Neural-network predictions for real and hypothetical materials.

Crystal & Functional & Remark & Result \\
\hline
In0.5625Ga0.4375As/GaAs0.5Sb0.5 on In0.875Al0.125As(001) & ML-HSE06 + SOC & this method failed a lab check & valence-band edge of In$_{0.5625}$Ga$_{0.4375}$As above that of GaAs$_{0.5}$Sb$_{0.5}$ -0.32 eV \\
interface of In$_{0.1875}$Ga$_{0.8125}$As$_{0.6875}$Sb$_{0.3125}$ with In$_{0.75}$Al$_{0.25}$As$_{0.5}$Sb$_{0.5}$ (substrate: InP(001)) & ML-HSE06 + SOC & this method failed a lab check & valence-band edge of In$_{0.1875}$Ga$_{0.8125}$As$_{0.6875}$Sb$_{0.3125}$ above that of In$_{0.75}$Al$_{0.25}$As$_{0.5}$Sb$_{0.5}$ -0.21 eV \\
interface of In$_{0.625}$Al$_{0.375}$As$_{0.6875}$Sb$_{0.3125}$ with In$_{0.25}$Al$_{0.125}$Ga$_{0.625}$As$_{0.1875}$Sb$_{0.8125}$ (substrate: GaSb(001)) & ML-HSE06 + SOC & this method failed a lab check & valence-band edge of In$_{0.625}$Al$_{0.375}$As$_{0.6875}$Sb$_{0.3125}$ above that of In$_{0.25}$Al$_{0.125}$Ga$_{0.625}$As$_{0.1875}$Sb$_{0.8125}$ -0.38 eV \\
interface of Si$_{0.28125}$Ge$_{0.71875}$ with Si$_{0.96875}$Ge$_{0.03125}$ (substrate: Sn(110)) & ML-HSE06 + SOC & this method failed a lab check & valence-band edge of Si$_{0.28125}$Ge$_{0.71875}$ above that of Si$_{0.96875}$Ge$_{0.03125}$ 0.31 eV \\
interface of Al$_{0.25}$Ga$_{0.75}$N with In$_{0.1875}$Al$_{0.8125}$N (substrate: Al$_{0.375}$Ga$_{0.625}$N(0001)) & ML-HSE06 + SOC & this method failed a lab check & valence-band edge of Al$_{0.25}$Ga$_{0.75}$N above that of In$_{0.1875}$Al$_{0.8125}$N 0.10 eV \\
interface of Ge with GaAs$_{0.625}$P$_{0.375}$ (substrate: GaAs(001)) & ML-HSE06 + SOC & this method failed a lab check & valence-band edge of Ge above that of GaAs$_{0.625}$P$_{0.375}$ 0.67 eV \\
interface of InP with In$_{0.125}$Al$_{0.0625}$Ga$_{0.8125}$As (substrate: Si$_{0.25}$Ge$_{0.75}$(110)) & ML-HSE06 + SOC & this method failed a lab check & valence-band edge of InP above that of In$_{0.125}$Al$_{0.0625}$Ga$_{0.8125}$As -0.26 eV \\
interface of Al$_{0.25}$Ga$_{0.75}$As$_{0.6875}$Sb$_{0.3125}$ with In$_{0.3125}$Al$_{0.6875}$As (substrate: InP(001)) & ML-HSE06 + SOC & this method failed a lab check & valence-band edge of Al$_{0.25}$Ga$_{0.75}$As$_{0.6875}$Sb$_{0.3125}$ above that of In$_{0.3125}$Al$_{0.6875}$As 0.54 eV \\